ML-r²SCAN predicts that Cs3Sb4P2AuS14 (#1) has a hole effective mass along [001] of 4.4 m_e.
ML-r²SCAN predicts that Ba4ThO6 (Pna21) has a hole effective mass along [001] of 4.4 m_e.
ML-r²SCAN gives PbMgNpO6 (#163) a hole effective mass along [001] of 17.8 m_e.
ML-r²SCAN gives Ag2CuPtO4 (#10) a hole effective mass along [001] of 2.00 m_e.
ML-r²SCAN gives La3PO3 (#12) a hole effective mass along [001] of 1.30 m_e.
ML-r²SCAN+rVV10 predicts that Cd2Sb3I (#139) has a hole effective mass along [001] of 0.76 m_e.
ML-r²SCAN+rVV10 gives Fr3AcBi2O6 (#164) a hole effective mass along [001] of 1.94 m_e.
ML-r²SCAN gives Sr3CaRhO6 (#167) a hole effective mass along [001] of 2.81 m_e.
ML-r²SCAN+rVV10 predicts that S12H18Pu4O6 (P21/c) has a hole effective mass along [001] of 2.55 m_e.
ML-r²SCAN predicts that Ba2CaCrN4 (#59) has a hole effective mass along [001] of 3.9 m_e.
ML-r²SCAN predicts that Li4B4PtSe7 (#14) has a hole effective mass along [001] of 0.86 m_e.
ML-r²SCAN+rVV10 predicts that Ho3AgSnSe7 (#173) has a hole effective mass along [001] of 1.61 m_e.